Surrogate-model predictions

ML-hybrid DFT (HSE06) run on 4H-silicon carbide, Cl(C)–Zn(C) finished: binding energy (positive if they attract) (Cl_C(+1) + Zn_C(-2) → Cl_C–Zn_C(-1)) = 1.47 eV
estimated hybrid DFT (HSE06) run on cubic yttrium oxide (Ia-3), Lu(Y)–F(i) finished: binding energy (positive if they attract) (Lu_Y(0) + F_i(0) → Lu_Y–F_i(0)) = 0.08 eV
ML-hybrid DFT (HSE06) run on alpha-quartz SiO2 (P3221), vacancy of Si next to interstitial Cr finished: binding energy (positive if they attract) (v_Si(-2) + Cr_i(+1) → v_Si–Cr_i(-1)) = 6.47 eV
estimated hybrid DFT (HSE06) run on zinc oxide, Y(Zn)–V(O) finished: binding energy (positive if they attract) (Fermi level at the conduction band's bottom) = -0.09 eV
surrogate hybrid DFT (HSE06) run on α-alumina (R-3c), Sn(Al)–Sn(Al) finished: binding energy (positive if they attract) (between neutral defects) = 1.2 eV
ML-estimated hybrid DFT (HSE06) run on tetragonal zirconium silicate (I4_1/amd), Fe(Zr)–Mn(i) finished: binding energy (positive if they attract) (between neutral defects) = 4.87 eV
ML-hybrid DFT (HSE06) run on gallium nitride, Mg(Ga)–V(Ga) finished: binding energy (positive if they attract) (Mg_Ga(-1) + v_Ga(+1) → Mg_Ga–v_Ga(0)) = 0.56 eV
surrogate hybrid DFT (HSE06) run on tungstenite (tungsten disulfide) (P6_3/mmc), Br(S)–Sn(W) finished: binding energy (positive if they attract) (Br_S(+1) + Sn_W(-1) → Br_S–Sn_W(0)) = 0.64 eV